Estimated by a model fitted to DFT

Calculations on a nearest-neighbor pair of a beryllium atom at an interstitial site and zinc at an aluminum site in α-Al2O3 (space group R-3c) with surrogate HSE06 (remark: shallow levels aren't counted) yield a (+1/-1) level measured from the valence band maximum of 6.37 eV.

With estimated HSE06, we obtain for the Cd_Si-Se_O complex in α-quartz SiO2 (remark: shallow levels aren't counted) a transition level for -1/-2 relative to the VBM of 4.59 eV.